{"compound": "BaCa4Co2N4", "space_group": "P4/mmm", "method": "ML-r²SCAN", "ε(0)": 17.1}
{"compound": "Al4SnSe7", "space_group": "No. 7", "system": "point defect N_{Se}, in the growth environment that most promotes this defect", "method": "ML-r2SCAN+rVV10 with HSE06 band edges", "remark": "further charges may be stable", "ΔHf (EF = E_VBM + Eg/2) [eV]": 1.17}
{"compound": "Al19BiO30", "space_group": "P1", "method": "ML-r2SCAN+U", "effective hole mass [m_0]": 7.1}
{"compound": "ThRh5In", "space_group": "No. 123", "system": "neutral point defect V_{Rh}, Rh-rich", "method": "ML-r²SCAN", "energy of formation [eV]": 0.78}
{"compound": "HfF12", "space_group": "No. 225", "method": "ML-r²SCAN", "average linear thermal expansion coefficient at 300 K [ppm/°C]": 32.2}
{"compound": "amorphous La49Al34Si17 oxide", "method": "ML-r²SCAN", "remark": "a learned potential made the glass", "energy of formation [eV/atom]": -3.42}
{"compound": "LaMoN3(210) surface", "space_group": "No. 33", "method": "ML-r²SCAN", "γ_surf [J/m2]": 1.23}
{"compound": "CdGa2TeSe3", "space_group": "No. 1", "method": "ML-r2SCAN+rVV10", "electron band mass [m_0]": 0.164}
{"compound": "interface of SrSnxTi1−xO3 (x = 0.75) with AgNbO3 (substrate: SrSn0.75Ti0.25O3(001))", "method": "an ML model of a dielectric-dependent hybrid + spin-orbit coupling", "remark": "this method failed a lab check", "CBO (AgNbO3 − SrSn0.75Ti0.25O3) [eV]": -1.76}
{"compound": "NaSc3F10", "space_group": "No. 51", "system": "neutral point defect V_{Na}, Na-rich", "method": "ML-r²SCAN", "energy of formation [eV]": 7.43}
{"compound": "a-(HfO2)0.63(ZrO2)0.27(BaO)0.1", "method": "ML-r2SCAN+rVV10", "remark": "a learned potential made the glass", "formation energy E_f [eV/atom]": -3.69}
{"compound": "Ca2LaPbO6", "space_group": "P-1", "method": "ML-r²SCAN", "remark": "without LO-TO splitting", "highest-frequency Γ mode without LO–TO splitting [cm⁻¹]": 600}
{"compound": "La2Mg4FeRh", "space_group": "No. 38", "system": "Rh vacancy (V_{Rh}) diffusion, path: the easiest", "method": "ML-r2SCAN on a learned potential's paths", "migration barrier [eV]": 1.50}
{"compound": "Sn5Ge5Te8S2", "space_group": "P3m1", "method": "ML-r2SCAN+rVV10", "estimated band gap [eV]": 0.30}
{"compound": "Zr2Rh/β-Ga2O3(001) contact", "method": "ML-r²SCAN", "interfacial energy [J/m2]": -3.78}
{"compound": "a-(In2O3)0.316(GeO2)0.303(SnO2)0.211(ZnO)0.171", "method": "ML-r2SCAN with HSE06's shift", "remark": "a learned potential made the glass; this method failed a lab check", "estimated optical band gap Eg from the Tauc plot [eV]": 2.40}